Machine-learning estimates, not calculations

formula, functional, remark, result
cubic CuI(110) with an orthorhombic Ag₂O₃(010) overlayer, ML-estimated r2SCAN+rVV10, -, work of interfacial separation 1.3 J/m2
trigonal HfS₂(0001) with a hexagonal NiSb(10-10) overlayer, ML-estimated r2SCAN+rVV10, this method failed a lab check: work of separation, work of interfacial separation 0.3 J/m2
4H SiC(10-10) with a bcc Li(110) overlayer, ML-estimated r2SCAN+rVV10, this method failed a lab check: work of separation, work of interfacial separation 2.7 J/m2
β-W(111) with a cubic LaPb₃(111) overlayer, ML-estimated r2SCAN+rVV10, -, work of interfacial separation 3.2 J/m2
interface between Sb(0001) and BeO(10−10), ML-estimated r2SCAN+rVV10, this method failed a lab check: a work of adhesion's change between two substrates, work of separation (WoS) 0.3 J/m2
P-6m2 MoC(10-10) on P42/mnm CoF2(101), ML-estimated r2SCAN+rVV10, this method failed a lab check: work of separation, work of interfacial separation 1 J/m2
α-W(111) with a cubic SrTl(110) overlayer, ML-estimated r2SCAN+rVV10, -, work of interfacial separation 2.4 J/m2
tetragonal SrO₂(001) with a cubic ScS(100) overlayer, ML-estimated r2SCAN+rVV10, this method failed a lab check: work of separation, work of interfacial separation 4.4 J/m2
interface between Cu(111) and Ga-terminated Ti₂GaC(0001), ML-estimated r2SCAN+rVV10, "this method has passed no lab check, and failed one on pairs that react", work of separation (WoS) 3.1 J/m2
P2/c ScNbO4(110) on R-3c InF3(10-14), ML-estimated r2SCAN+rVV10, -, work of interfacial separation 2.3 J/m2
hexagonal WN(10-10) with a tetragonal NbP(103) overlayer, ML-estimated r2SCAN+rVV10, -, work of interfacial separation 1.2 J/m2
Fm-3m BaO(100) on P-62m SrP(10-10), ML-estimated r2SCAN+rVV10, -, work of interfacial separation 0.8 J/m2
cubic GaN(110) with a hexagonal Ti₂AlC(0001) overlayer, ML-estimated r2SCAN+rVV10, this method failed a lab check: work of separation, work of interfacial separation 3.6 J/m2
I41/amd GdVO4(110) on P63/mmc Sc2O2S(0001), ML-estimated r2SCAN+rVV10, -, work of interfacial separation 1.1 J/m2
rhombohedral RbYS₂(10-14) with a rhombohedral RbTmS₂(10-14) overlayer, ML-estimated r2SCAN+rVV10, -, work of interfacial separation 1.1 J/m2
cubic SrF₂(111) with an orthorhombic ScSi(010) overlayer, ML-estimated r2SCAN+rVV10, this method failed a lab check: work of separation, work of interfacial separation 0.8 J/m2
monoclinic Bi₂In₄S₉(001) with an orthorhombic La₂TiO₅(001) overlayer, ML-estimated r2SCAN+rVV10, -, work of interfacial separation 1.4 J/m2
Pm-3m LaCd(100) on P63/mmc Co(10-10), ML-estimated r2SCAN+rVV10, -, work of interfacial separation 3.6 J/m2
cubic LiBr(110) with a tetragonal BaTiO₃(100) overlayer, ML-estimated r2SCAN+rVV10, -, work of interfacial separation 0.4 J/m2
P6/mmm YGa2(0001) on Pm-3m TiRu(110), ML-estimated r2SCAN+rVV10, -, work of interfacial separation 3.3 J/m2
orthorhombic TaNi₃(010) with a CrB-type NiB(111) overlayer, ML-estimated r2SCAN+rVV10, -, work of interfacial separation 4.5 J/m2
tetragonal Tb₂O₂Te(103) with a fcc Cu(100) overlayer, ML-estimated r2SCAN+rVV10, this method failed a lab check: work of separation, work of interfacial separation 1.5 J/m2
Fm-3m Pt(111) on P4/mmm K2PdCl4(100), ML-estimated r2SCAN+rVV10, this method failed a lab check: work of separation, work of interfacial separation 0.4 J/m2
Fm-3m Ag(110) on R-3m RbTbS2(10-14), ML-estimated r2SCAN+rVV10, this method failed a lab check: work of separation, work of interfacial separation 0.9 J/m2
tetragonal MnGa(001) with a monoclinic Nb₆C₅(110) overlayer, ML-estimated r2SCAN+rVV10, -, work of interfacial separation 3.9 J/m2
orthorhombic AlGaN₂(110) [wurtzite (10-10)] with a SiC(111)B (F-43m) overlayer, ML-estimated r2SCAN+rVV10, -, work of interfacial separation 3.1 J/m2
cubic BaS(100) with a cubic LiCl(100) overlayer, ML-estimated r2SCAN+rVV10, -, work of interfacial separation 0.3 J/m2
cubic NbN(100) with a monoclinic TaSb₂(001) overlayer, ML-estimated r2SCAN+rVV10, -, work of interfacial separation 2.2 J/m2
Pnnm CuSe2(010) on Fddd Ag2SO4(001), ML-estimated r2SCAN+rVV10, this method failed a lab check: work of separation, work of interfacial separation 0.7 J/m2
cubic GaSb(110) with a tetragonal Hf₅Te₄(100) overlayer, ML-estimated r2SCAN+rVV10, this method failed a lab check: work of separation, work of interfacial separation 0.5 J/m2
cubic ZrIr₃(110) with a monoclinic MoO₂(010) overlayer, ML-estimated r2SCAN+rVV10, -, work of interfacial separation 2.3 J/m2
cubic Ge(110) with a L12 NbRh₃(110) overlayer, ML-estimated r2SCAN+rVV10, this method failed a lab check: work of separation, work of interfacial separation 4.6 J/m2